Formula  Symmetry  Case  Functional  Remark  Result
MoCr22C6  F-43m  (331) surface  ML-r²SCAN  -  surface energy 2.63 J/m²
film of Cr3C2 (001) on CuInSe2 (110)  -  -  ML-r2SCAN+rVV10  this method failed a lab check  work of separation 2.20 J/m²
orthorhombic GaS6Y3  Cmc2_1  -  ML-r2SCAN+rVV10  -  estimated band gap 2.49 eV
trigonal CaCuLa2Mn5O15  P-3c1  -  ML-r2SCAN+U  -  formation energy -2.38 eV per atom
triclinic AuI7Sn2  P-1  -  ML-r2SCAN+rVV10, quasi-harmonic to first order  -  mean linear thermal expansion at 300 K by r2SCAN 29.6 10⁻⁶/K
rhombohedral FeGaMnNi3O8  R3m  -  ML-r²SCAN  -  electron effective mass 3.1 electron masses
RhIn/InAs (100) Schottky contact  -  -  ML-r²SCAN  -  interface energy 0.80 J/m²
GdZn3  Pm-3m  (100) surface  ML-r²SCAN  -  surface energy 1.16 J/m²
monoclinic InLu23O48Sr12  Cm  -  ML-r²SCAN  -  electron effective mass 0.53 electron masses
AgTi on amorphous Al2O3 with 4.5 O/nm² between them  -  -  ML-r²SCAN  a learned potential made the glass; this method failed a lab check  effective work function 4.03 eV
orthorhombic Sn9Te2(001)  Cmc2_1  -  ML-RPBE  -  adsorption energy of N by RPBE 1.25 eV
Hf26.5Ba9.6Al2.3O52.3N9.2 glass  -  -  ML-r2SCAN+rVV10  a learned potential made the glass  density 7.89 g/cm³
hexagonal Ag3Bi5O9  P-6m2  -  ML-r²SCAN  -  estimated band gap 1.20 eV
monoclinic BIn3N4  Cm  point defect Be_B  ML-HSE06  further charges may be stable  transition level above valence band (0/-1) 0.25 eV
film of Al (100) on MgAl2Se4 (0001)  -  -  ML-r2SCAN+rVV10  this method failed a lab check  work of separation 0.28 J/m²
Ti4FeCu  P4/mmm  -  ML-r²SCAN  -  shear modulus 63 GPa
film of TiN (100) on GaAs (100), fit 2  -  -  ML-r2SCAN+rVV10  this method failed a lab check  work of separation 1.09 J/m²
rhombohedral CP3Te4Y8  R-3m  -  ML-r²SCAN  -  shear modulus 53 GPa
monoclinic AuBiIn2KPt3Tl2(121)  Pm  -  ML-PBEsol  -  surface energy 0.60 J/m²
trigonal BiCoO6Te(0001)  P-31c  from the bulk band edges  ML-HSE06  -  ionization energy 5.83 eV
YPd5Zn2Hg2  Cmmm  (010) surface  ML-r²SCAN  -  surface energy 0.56 J/m²
PtHf/a-Al2O3 stack  -  -  ML-r²SCAN  a learned potential made the glass; this method failed a lab check  effective work function 3.92 eV
Sr-terminated SrSnO3 (010) (orthorhombic perovskite type)/Nb (110) interface  -  -  ML-r2SCAN+rVV10 with HSE06 band edges  -  electron barrier -0.23 eV
Sr3Co(CN)3  P63/m  -  ML-r2SCAN+rVV10  -  bulk modulus 66 GPa